Properties predicted by machine learning for materials that may not exist (not simulated directly).

ML-r2SCAN with hybrid band edges run on amorphous Ta0.8Si0.2N1.07 on monolayer WSe2 (remark: a learned potential made the glass; this method failed a lab check) finished: electron barrier = 0.45 eV
ML-r2SCAN with hybrid band edges run on GaN channel with a Ge0.9La0.1O1.19N0.51 dielectric (remark: a learned potential made the glass; this method failed a lab check) finished: electron barrier = 0.80 eV